Output of a DFT surrogate for real and hypothetical materials (not simulated directly):

In0.1875Al0.8125Sb/Al0.1875Ga0.8125Sb on GaSb(001) by ML-HSE06 + SOC (remark: this method failed a lab check) → hole barrier from In0.1875Al0.8125Sb into Al0.1875Ga0.8125Sb -0.21 eV
AlGaP (62.5% Al)/GaAsP (18.75% P) interface on GaAs(110) by ML-HSE06 + SOC (remark: this method failed a lab check) → hole barrier from Al0.625Ga0.375P into GaAs0.8125P0.1875 -0.64 eV
In0.25Ga0.75As0.6875Sb0.3125/Al0.25Ga0.75As0.0625Sb0.9375 on AlAs0.25Sb0.75(001) by ML-HSE06 + SOC (remark: this method failed a lab check) → hole barrier from In0.25Ga0.75As0.6875Sb0.3125 into Al0.25Ga0.75As0.0625Sb0.9375 -0.14 eV
InGaAs (56.25% In)/In0.625Al0.3125Ga0.0625P interface on InP(001) by ML-HSE06 + SOC (remark: this method failed a lab check) → hole barrier from In0.5625Ga0.4375As into In0.625Al0.3125Ga0.0625P 0.47 eV
In0.3125Ga0.6875As0.75P0.25/In0.6875Ga0.3125As0.3125P0.6875 interface on GaAs(001) by ML-HSE06 + SOC (remark: this method failed a lab check) → hole barrier from In0.3125Ga0.6875As0.75P0.25 into In0.6875Ga0.3125As0.3125P0.6875 0.15 eV
InAlN (12.5% In)/MgZnO (31.25% Mg) interface on ZnO(10−10) by ML-HSE06 + SOC (remark: this method failed a lab check) → hole barrier from In0.125Al0.875N into Mg0.3125Zn0.6875O -0.16 eV
InGaAs (6.25% In)/SiGe (90.625% Ge) interface on Ge(110) by ML-HSE06 + SOC (remark: this method failed a lab check) → hole barrier from In0.0625Ga0.9375As into Si0.09375Ge0.90625 -0.49 eV
Al0.3125Ga0.6875As0.5P0.5/In0.8125Ga0.1875As0.5P0.5 on InP(001) by ML-HSE06 + SOC (remark: this method failed a lab check) → hole barrier from Al0.3125Ga0.6875As0.5P0.5 into In0.8125Ga0.1875As0.5P0.5 0.09 eV
In0.4375Al0.5625As/Al0.0625Ga0.9375As0.75P0.25 on GaAs(001) by ML-HSE06 + SOC (remark: this method failed a lab check) → hole barrier from In0.4375Al0.5625As into Al0.0625Ga0.9375As0.75P0.25 -0.05 eV
InGaAs (93.75% In)/AlAsSb (93.75% Sb) interface on In0.875Al0.125As(001) by ML-HSE06 + SOC (remark: this method failed a lab check) → hole barrier from In0.9375Ga0.0625As into AlAs0.0625Sb0.9375 -0.23 eV
In0.5Ga0.5As0.75Sb0.25/AlAsSb (93.75% Sb) interface on GaSb(001) by ML-HSE06 + SOC (remark: this method failed a lab check) → hole barrier from In0.5Ga0.5As0.75Sb0.25 into AlAs0.0625Sb0.9375 0.16 eV
ZnMgSe (43.75% Zn)/AlAsP (75% P) interface on InP(110) by ML-HSE06 + SOC (remark: this method failed a lab check) → hole barrier from Zn0.4375Mg0.5625Se into AlAs0.25P0.75 -0.96 eV
In0.125Al0.875P/In0.6875Ga0.3125P on In0.0625Ga0.9375As(001) by ML-HSE06 + SOC (remark: this method failed a lab check) → hole barrier from In0.125Al0.875P into In0.6875Ga0.3125P -0.38 eV
InGaAs (25% In)/In0.125Ga0.875As0.6875Sb0.3125 interface on GaAs(001) by ML-HSE06 + SOC (remark: this method failed a lab check) → hole barrier from In0.25Ga0.75As into In0.125Ga0.875As0.6875Sb0.3125 -0.42 eV
In0.5625Al0.4375P/AlAs0.8125P0.1875 on GaAs(001) by ML-HSE06 + SOC (remark: this method failed a lab check) → hole barrier from In0.5625Al0.4375P into AlAs0.8125P0.1875 -0.08 eV
ZnCdS (50% Zn)/Zn0.5Mg0.5S0.875Se0.125 interface on GaAs(001) by ML-HSE06 + SOC (remark: this method failed a lab check) → hole barrier from Zn0.5Cd0.5S into Zn0.5Mg0.5S0.875Se0.125 0.24 eV
AlAsP (6.25% P)/AlGaAs (12.5% Al) interface on GaAs(001) by ML-HSE06 + SOC (remark: this method failed a lab check) → hole barrier from AlAs0.9375P0.0625 into Al0.125Ga0.875As -0.55 eV
In0.3125Ga0.6875As0.9375P0.0625/In0.875Ga0.125As0.3125P0.6875 on InP(001) by ML-HSE06 + SOC (remark: this method failed a lab check) → hole barrier from In0.3125Ga0.6875As0.9375P0.0625 into In0.875Ga0.125As0.3125P0.6875 0.32 eV
Hg0.125Zn0.875Se0.3125Te0.6875/GaSb on GaAs0.3125Sb0.6875(001) by ML-HSE06 + SOC (remark: this method failed a lab check) → hole barrier from Hg0.125Zn0.875Se0.3125Te0.6875 into GaSb -0.85 eV
SiGe (87.5% Ge)/Ge interface on GaAs(110) by ML-HSE06 + SOC (remark: this method failed a lab check) → hole barrier from Si0.125Ge0.875 into Ge -0.09 eV
In0.5Ga0.5As0.9375Sb0.0625/Al0.4375Ga0.5625Sb on InAs(001) by ML-HSE06 + SOC (remark: this method failed a lab check) → hole barrier from In0.5Ga0.5As0.9375Sb0.0625 into Al0.4375Ga0.5625Sb -0.22 eV
Ge/SiGe (62.5% Ge) interface on GaAs(001) by ML-HSE06 + SOC (remark: this method failed a lab check) → hole barrier from Ge into Si0.375Ge0.625 0.27 eV
In0.0625Al0.75Ga0.1875N/CdZnO (12.5% Cd) interface on ZnO(0001) by ML-HSE06 + SOC (remark: this method failed a lab check) → hole barrier from In0.0625Al0.75Ga0.1875N into Cd0.125Zn0.875O -0.45 eV
InAs/In0.375Al0.25Ga0.375As0.5625P0.4375 interface on InP(001) by ML-HSE06 + SOC (remark: this method failed a lab check) → hole barrier from InAs into In0.375Al0.25Ga0.375As0.5625P0.4375 0.33 eV